Ga₄Zr₃O₁₂ (P-1, No. 2) by ML-r2SCAN => F_vib including zero-point energy at 600 K -35 meV/atom
CdAlAsTe (R3m, No. 160), point defect Mg_Al, in the growth regime where the defect forms most readily by ML-r2SCAN+rVV10 with HSE06 band edges (remark: further charges may be stable) => defect formation energy of the -1 charge state for EF at the valence band edge 1.16 eV
C₁₈H₁₈ClTlN (P-1, No. 2) by ML-r2SCAN+rVV10 shifted to the HSE06 gap => birefringence (λ = 589 nm) 0.29
Ca₅Sr₄ (I4/mmm, No. 139) by ML-r2SCAN => product of resistivity and electron mean free path along the most favourable axis 21.1 ×10⁻¹⁶ Ω m²